# Values estimated by a neural network for real and hypothetical materials

[ML-HSE06] GeO [Pnma], Al on Ge's site (remark: further charges may be stable): transition level ε(0/−1) measured from the VBM = 1.44 eV
[ML-DD-RSH-CAM] BaHfF6 [Cmme], F vacancy (V_F) (remark: further charges may be stable): transition level ε(0/−1) measured from the VBM = 9.34 eV
[ML-r²SCAN with HSE06 band edges] CuSCN [R3m], Bi on S's site (remark: further charges may be stable): transition level ε(0/−1) measured from the VBM = 1.30 eV
[ML-HSE06] monoclinic Na3ScF6, S incorporated on the F sublattice (S_F) (remark: further charges may be stable): transition level ε(0/−1) measured from the VBM = 5.04 eV
[ML-r²SCAN+rVV10 with HSE06 band edges] Ba2MgAs2 [Cmc21], interstitial Mg (Mg_i) (remark: further charges may be stable): transition level ε(0/−1) measured from the VBM = 1.68 eV
[ML-DD-RSH-CAM] PdSeO3 [C2/m], Cl incorporated on the O sublattice (Cl_O) (remark: further charges may be stable): transition level ε(0/−1) measured from the VBM = 2.96 eV
[ML-HSE06] Sr2DyNbO6 [P21/c], Ti on Nb's site (remark: further charges may be stable; 4f levels left out): transition level ε(0/−1) measured from the VBM = 1.06 eV
[ML-HSE06] ScTaO4 [P2/c], Ta vacancy (V_Ta) (remark: further charges may be stable): transition level ε(0/−1) measured from the VBM = 2.17 eV